## Ag16Sn7TcTe8S16 (C2)
ML-r²SCAN+rVV10 results
bulk modulus: 44.5 GPa

## ZnInGaTe4 (I-4)
ML-r²SCAN+rVV10 results
bulk modulus: 33.8 GPa

## Y4Ti16Ni15Rh5 (P-43m)
ML-DFT-r2SCAN results
bulk modulus: 151 GPa

## CeCuCa2 (P2_1/c)
ML-DFT-r2SCAN results
bulk modulus: 27.0 GPa

## Cs8KNa7Ga16Sn2Ge14 (P2/m)
ML-DFT-r2SCAN results
bulk modulus: 30.3 GPa

## Ba2EuSiO6 (Fm-3m)
ML-DFT-r2SCAN results
bulk modulus: 141 GPa

## Nb2MnCo3 (R-3m)
ML-DFT-r2SCAN results
bulk modulus: 183 GPa

## MgPtTeO6 (P4_2nm)
ML-DFT-r2SCAN results
bulk modulus: 201 GPa